Neural-network predictions for known or invented materials (not calculations):

When Fe(110) on WC-ended W2C(110) (ζ-Fe2N structure) is calculated with ML-r²SCAN+rVV10 (remark: this method failed a lab check), the W$_{sep}$ is 4.54 J/m2.